Within ML-r2SCAN+rVV10, HgBeS$_2$ (R3) is found to have a shear modulus of 30.7 GPa. K$_3$TlRuCl$_6$ (R$\bar{3}$c) was studied in ML-r2SCAN+rVV10, where its shear modulus equals 11.4 GPa. SrNd$_2$Ga$_2$O$_7$ (P1) was studied in ML-r2SCAN meta-GGA, where its shear modulus equals 78 GPa. Cu$_2$Ge$_2$O$_5$ (Cmmm) was studied in ML-r2SCAN meta-GGA, where its shear modulus equals 37.1 GPa. Within ML-r2SCAN meta-GGA, CsK$_2$NpO$_5$ (P$\bar{1}$) is found to have a shear modulus of 17.9 GPa. YInS3 (Cmcm) was studied in ML-r2SCAN+rVV10, where its shear modulus equals 35.0 GPa. Within ML-r2SCAN meta-GGA, Hf$_4$O$_2$AsS (P$\bar{6}$) is found to have a shear modulus of 89 GPa. Within ML-r2SCAN+rVV10, Na7Zn12GaSe16 (P1) is found to have a shear modulus of 19.2 GPa. Within ML-r2SCAN meta-GGA, RuNiSi$_4$ (R$\bar{3}$m) is found to have a shear modulus of 48.0 GPa. Within ML-r2SCAN meta-GGA, sodium tetrathiotantalate (P$\bar{4}$2$_1$c) is found to have a shear modulus of 9.3 GPa. Within ML-r2SCAN meta-GGA, Y$_4$In$_4$Ga$_6$PPd$_{11}$ (R$\bar{3}$m) is found to have a shear modulus of 38.0 GPa. Zr$_5$Ta$_4$Cd$_6$ (I422) was studied in ML-r2SCAN+rVV10, where its shear modulus equals 45.4 GPa. Ca$_2$Pd$_3$Ga$_2$ (C2/m) was studied in ML-r2SCAN meta-GGA, where its shear modulus equals 27.9 GPa. Cu$_8$TiGa$_7$O$_{16}$ (P1) was studied in ML-r2SCAN meta-GGA, where its shear modulus equals 29.1 GPa. RbTiTaO$_5$ (Pnma) was studied in ML-r2SCAN meta-GGA, where its shear modulus equals 39.1 GPa. Ta2PtS6 (P-3m1) was studied in ML-r2SCAN+rVV10, where its shear modulus equals 29.7 GPa. MgPd6Te2 (P-62m) was studied in ML-r2SCAN meta-GGA, where its shear modulus equals 24.2 GPa. Na$_4$Cu$_3$NiO$_7$F (R3m) was studied in ML-r2SCAN+U, where its shear modulus equals 47.5 GPa. BaSr$_2$CrN$_4$ (Pmn2$_1$) was studied in ML-r2SCAN meta-GGA, where its shear modulus equals 21.3 GPa. Within ML-r2SCAN+rVV10, LiIn$_4$Al$_3$Sb$_6$S$_2$ (P$\bar{4}$m2) is found to have a shear modulus of 21.3 GPa. MoNiPdPt (P4mm) was studied in ML-r2SCAN meta-GGA, where its shear modulus equals 101 GPa. Ta$_7$Ir$_6$B$_8$ (P6/m) was studied in ML-r2SCAN meta-GGA, where its shear modulus equals 147 GPa. Within ML-r2SCAN+U, Mg$_3$MoO$_6$ (R$\bar{3}$) is found to have a shear modulus of 70 GPa. Within ML-r2SCAN+rVV10, CaCu2As2 (P4/nmm) is found to have a shear modulus of 30.8 GPa.